Machine-learning estimates, not calculations

[ML-estimated DFT-HSE06] bixbyite In2O3 [Ia-3], Mo on In's site next to interstitial vanadium (V, which isn't a vacancy) (remark: shallow levels aren't counted): trap level Et − Ev (+4/+5) = 1.23 eV